HfReP (space group P-62m, hexagonal) was studied in ML-r2SCAN, where its intraband plasma frequency equals 3.33 eV.
Within ML-r2SCAN+rVV10, glassy SiZrON (25.9 at.% Si, 12.8 at.% Zr, 29.4 at.% O and 31.9 at.% N) (remark: a learned potential made the glass) is found to have a modulus of elasticity in tension of 146 GPa.
NiHfO3 (space group Pnma, orthorhombic) was studied in ML-r2SCAN, quasi-harmonic to first order, where its average linear CTE at 300 K (r2SCAN) equals 7.7 10⁻⁶/K.
monolayer ZrSe2 supported on ZrSiTe was studied in ML-r2SCAN+rVV10 with HSE06 band edges (remark: this method failed a lab check), where its n-type Schottky barrier height equals 0.28 eV.
Within ML-r2SCAN+U, La and Ga on each other's sites in La3Ga3Cr2O12 (space group P1) (charge: 0) is found to have an energy required to interchange two atoms on nearby lattice sites of 3.16 eV.
β-AlIn0.25Ga0.75O3/β-Al0.5In0.25Ga1.25O3 on β-In0.25Ga1.75O3(001) was studied in an ML model of a dielectric-dependent hybrid with spin–orbit coupling (remark: this method failed a lab check), where its conduction-band offset (β-Al0.5In0.25Ga1.25O3 minus β-AlIn0.25Ga0.75O3) equals -0.33 eV.
Within ML-r2SCAN+rVV10 with HSE06 band edges, V3Si(100) deposited on CdP2(100) (remark: this method failed a lab check) is found to have an n-type Schottky barrier height of 1.02 eV.
Within ML-r2SCAN+U, MnHf(SO4)3 (space group R3c, rhombohedral) is found to have an electron band mass of 5.5 m_e.
A (1 1 -2) slab of Mg8Rh2Ga (space group C2/m, monoclinic) was studied in ML-r2SCAN, where its work function φ equals 3.82 eV.
Within ML-r2SCAN+rVV10, C5H10N2O7P2 (space group P-1, triclinic) is found to have a bulk modulus of 22.7 GPa.
Within ML-r2SCAN, a (1 3 0) slab of CaIr2Mg3 (space group Cmcm, orthorhombic) is found to have a work function φ of 3.50 eV.
A N_S center in MgIn2S4 (space group Fd-3m, cubic) was studied in ML-HSE06 (remark: further charges may be stable), where its transition level ε(0/+) measured from the VBM equals 0.84 eV.
glassy titanium silicon lanthanum oxide (Ti0.66Si0.23La0.11O1.945) was studied in ML-r2SCAN+rVV10 (remark: a learned potential made the glass), where its energy of formation from the elements equals -3.28 eV per atom.
Ra2CeTaO6 (space group Pm, monoclinic) was studied in ML-r2SCAN+U, where its electron band mass equals 0.95 m_e.
Within ML-r2SCAN, Co and Si on each other's sites in SrCo2Si2 (space group I4/mmm) (charge: 0) is found to have an energy required to interchange two atoms on nearby lattice sites of 3.18 eV.
A (2 1 0) slab of PbSeS (space group P2/m, monoclinic) was studied in ML-r2SCAN, where its work function φ equals 4.73 eV.